Estimates for ideal, clean interfaces

TiTe2(0001) deposited on W5Si3(110); surrogate r2SCAN+rVV10; work of separation 1.29 J m-2
Ag(110) deposited on Gd2BiO2(103); surrogate r2SCAN+rVV10; work of separation 1.19 J m-2
TiRe(100) deposited on ThNi2(0001); surrogate r2SCAN+rVV10; work of separation 5.5 J m-2
Pnnm PtGe2(110) on Pm-3m CoGa(110); surrogate r2SCAN+rVV10; work of separation 1.98 J m-2
Sr(10-11) deposited on Li2ZrF6(20-21); surrogate r2SCAN+rVV10 (remark: this method failed a lab check: work of separation); work of separation 0.39 J m-2
Ce(001) coating on LaGaO3(010); surrogate r2SCAN+rVV10 (remark: this method failed a lab check: a work of adhesion's change between two substrates); work of separation 3.75 J m-2
V(100) deposited on trigonal La2O3(0001); surrogate r2SCAN+rVV10 (remark: this method failed a lab check: work of separation); work of separation 1.8 J m-2
Cs(100) deposited on SrMg2As2(10-11); surrogate r2SCAN+rVV10 (remark: this method failed a lab check: work of separation); work of separation 0.29 J m-2
Cs2TeBr6(111) deposited on CaCd2P2(0001); surrogate r2SCAN+rVV10; work of separation 0.42 J m-2
Pmmn Cu3Sn(001) on Pnnm Zr2Se(010); surrogate r2SCAN+rVV10; work of separation 2.33 J m-2
Cu3Au(111) deposited on β-Co(110); surrogate r2SCAN+rVV10; work of separation 3.17 J m-2
Fd-3m Co3O4(110) on F-43m GaAs(110); surrogate r2SCAN+rVV10; work of separation 1.44 J m-2
Sc5Ge3(10-10) deposited on Hf5Ge3(10-11); surrogate r2SCAN+rVV10; work of separation 3 J m-2
Ru(10-11) deposited on Pd3B(110); surrogate r2SCAN+rVV10; work of separation 4.28 J m-2
Pnma Cr3C2(001) on P212121 BaSiO3(001); surrogate r2SCAN+rVV10 (remark: this method failed a lab check: work of separation); work of separation 1.06 J m-2
NbB2(10-11) deposited on Ti3InN(100); surrogate r2SCAN+rVV10; work of separation 3.69 J m-2